tetragonal Ca4LaIn5(111) in No. 123 by ML-r2SCAN => surface energy γ 0.77 J m⁻²
Fm-3m K2Te(111)/Cmcm PbSeO4(010) junction by ML-r2SCAN+rVV10 (remark: this method failed a lab check) => separation work 0.41 J m⁻²
hexagonal MgTe (magnesium telluride) in No. 194, point defect F_Te, defect formation energy minimized over growth conditions by ML-r2SCAN+rVV10 with HSE06 band edges (remark: further charges may be stable) => formation energy with the Fermi level at midgap 0.86 eV
glassy As13Te87 by ML-r2SCAN+D3 (remark: a learned potential made the glass) => energy of formation 0.12 eV/atom
orthorhombic Sc5Mn2C7(131) in No. 65 by ML-r2SCAN => surface energy γ 1.60 J m⁻²
P63/mmc YCuO2(11-20) on Immm LiC(101) by ML-r2SCAN+rVV10 with HSE06 band edges => VBO (YCuO2 relative to LiC) 1.72 eV
hexagonal Ni6ZnGe in No. 187 by ML-r2SCAN => unscreened plasma frequency 3.13 eV
Au2Al7Nb7 in P3m1, (0001) surface by ML-r2SCAN => surface energy γ 1.55 J m⁻²
cubic Os3Si in No. 225 by ML-r2SCAN => average linear thermal expansivity at T = 300 K 7.5 ppm/K
Gd3Si5 on AlGaN2(0001) by ML-r2SCAN with HSE06 band edges (remark: this method failed a lab check; 4f levels left out) => n-type Schottky barrier 1.21 eV
fcc palladium, dilute solid solution of magnesium by ML-r2SCAN => heat of solution ΔH_sol from the pure element -2.21 eV
rhombohedral LiGdSeS in No. 160 by ML-r2SCAN (remark: without LO-TO splitting) => highest optical phonon frequency at Γ 286 cm-1
orthorhombic Sr2GaSi3 in No. 25 by ML-r2SCAN+D4 => predicted E_gap 0.00 eV
glassy Si0.69Sr0.31O0.81N0.587 by ML-r2SCAN with HSE06's shift (remark: a learned potential made the glass; this method failed a lab check) => predicted optical band gap (Tauc) 4.92 eV
cubic SrF2 (strontium fluoride) in No. 225, point defect O_F by ML-DD-RSH-CAM (remark: further charges may be stable) => (0/-1) acceptor level above the valence band 7.51 eV
cubic Al (aluminum) in No. 225, dilute solid solution of ruthenium by ML-r2SCAN => heat of solution ΔH_sol from the pure element -1.84 eV